ML-r2SCAN+rVV10 with HSE06 band edges predicts that substitutional Ta on the W site (Ta_W) in WSeS (tungsten sulfide selenide) (P-6m2) (remark: further charges may be stable) has a (0/1−) level relative to the valence band maximum of 0.08 eV.
ML-DFT (r2SCAN) gives the (001) surface of Mg2WO5 (Pnma) a surface energy per unit area of 0.61 J m⁻².